Surrogate-model predictions

Compound & Symmetry & System & Theory & Migration barrier [eV] \\
\hline
rhombohedral AlLaO$_3$ & R$\bar{3}$c & N$_\text{i}$ migration, q=-3 & surrogate r²SCAN & 1.71 \\
wurtzite BeO & P6$_3$mc & vacancy-assisted diffusion of substitutional tungsten on beryllium sites, q=+2 & ML-estimated HSE & 2.97 \\
ordered zinc-blende Si$_{0.5}$Ge$_{0.5}$ & F$\bar{4}$3m & Mn$_\text{i}$ migration, q=+2 & ML-estimated r²SCAN & 0.76 \\
GaP & - & interstitial vanadium diffusion, q=+1 & surrogate r²SCAN & 1.03 \\
TeZn & - & La$_\text{i}$ migration, q=+3 & surrogate HSE & 1.3 \\
ordered ferroelectric Hf$_{0.5}$Zr$_{0.5}$O$_2$ & Pc & Mn$_\text{i}$ migration, q=0 & ML-predicted HSE & 1.88 \\
ZrO2 & P21/c & Cr migration by the interstitial mechanism, monoclinic, charge 0 & ML-predicted r²SCAN & 2.48 \\
ZrSiO4 & I41/amd & Se migration by the vacancy mechanism, zircon-type, on O's site, paired with a vacancy of O, charge +2 & ML-predicted HSE & 2.75 \\
InP & - & Ni$_\text{i}$ migration, q=0 & ML-predicted r²SCAN & 0.76 \\
C54 Si$_2$Ti & Fddd & vacancy-assisted diffusion of substitutional niobium on silicon sites & estimated r²SCAN & 1.54 \\
hexagonal La$_2$O$_3$ & P$\bar{3}$m1 & I$_\text{i}$ migration, q=-1 & surrogate r²SCAN & 0.92 \\
SiC & F-43m & Ti migration by the interstitial mechanism, 3C, charge 0 & ML-predicted r²SCAN & 2.18 \\
Al & - & vacancy-assisted diffusion of substitutional oxygen on aluminum sites & ML-predicted r²SCAN & 1.26 \\
bixbyite In$_2$O$_3$ & Ia$\bar{3}$ & H$_\text{i}$ migration, q=+1 & ML-r²SCAN & 0.98 \\
rock-salt CTi & Fm$\bar{3}$m & vacancy-assisted diffusion of substitutional gold on titanium sites & estimated r²SCAN & 5.22 \\
OZn & - & I$_\text{i}$ migration, q=-1 & ML-predicted r²SCAN & 0.93 \\
β-Ga$_2$O$_3$ & C2/m & Te$_\text{i}$ migration, q=0 & surrogate r²SCAN & 0.36 \\
Ge & - & Cu$_\text{i}$ migration, q=0 & ML-predicted r²SCAN & 0.13 \\
rutile O$_2$Sn & P4$_2$/mnm & vacancy-assisted diffusion of substitutional yttrium on tin sites, q=-5 & ML-estimated r²SCAN & 2.61 \\
monoclinic HfO$_2$ & P2$_1$/c & C$_\text{i}$ migration, q=+2 & ML-r²SCAN & 1.44 \\
bixbyite O$_3$Y$_2$ & Ia$\bar{3}$ & Co$_\text{i}$ migration, q=0 & ML-predicted r²SCAN & 0.8 \\
YF3 & Pnma & Te migration by the vacancy mechanism, orthorhombic, on F's site, paired with a vacancy of F, charge 0 & estimated r²SCAN & 1.77 \\
GaSb & - & Be$_\text{i}$ migration, q=0 & ML-estimated r²SCAN & 0.64 \\
corundum Al$_2$O$_3$ & R$\bar{3}$c & Se$_\text{i}$ migration, q=-2 & ML-predicted r²SCAN & 1.95 \\